bismuth triiodide in P6_3/m, (21-30) facet, from the bulk band edges by ML-hybrid DFT (HSE06) -> ionization potential 6.79 eV
TiCo2Ga/SiGe(110) by ML-DFT (r2SCAN) -> interface energy 1.03 J/m²
Ho2 Mg1 in Cmcm, (110) facet by ML-DFT (r2SCAN) -> work function 3.23 eV
cubic Ca(111)/rhombohedral Ba3As2O8(0001) interface by ML-r2SCAN+rVV10 (remark: this method failed a lab check) -> work of separation 0.58 J/m²
O7 S3 Si2 Sm4 in C2/c, temp. 300 K by ML-DFT (r2SCAN) -> isotopically pure lattice thermal conductivity 1.42 W/(m K)
Ca2 Cd1 Cu1 in Fm-3m, (110) facet by ML-RPBE -> adsorption energy of H by RPBE -0.41 eV
As1 Bi1 Se1 in P2_1/c, substitutional iodine on the selenium site by ML-r2SCAN with HSE06 band edges (remark: further charges may be stable) -> transition level above valence band (+1/0) 0.65 eV
fcc Cu(110)/tetragonal BaTiO3(110) stack, lattice match 2 by ML-r2SCAN+rVV10 with HSE06 band edges (remark: this method failed a lab check) -> electron barrier 0.03 eV
ε-GaSe(0001)/trigonal MgO2H2(0001) interface by ML-r2SCAN+rVV10 (remark: this method failed a lab check) -> work of separation 0.25 J/m²
P1 Sb2 Zr5 in Pnma by ML-DFT (r2SCAN) -> bulk modulus 125 GPa
melt-quenched amorphous germanium-selenium-sulfur (20 at.% Ge, 12 at.% Se and 68 at.% S) by ML-r2SCAN+rVV10 (remark: a learned potential made the glass) -> formation energy -0.12 eV/atom
GaAs0.6875P0.3125/InP interface grown on GaAs(001) by ML-HSE06 + SOC (remark: this method failed a lab check) -> electron barrier from the first layer into the second -0.31 eV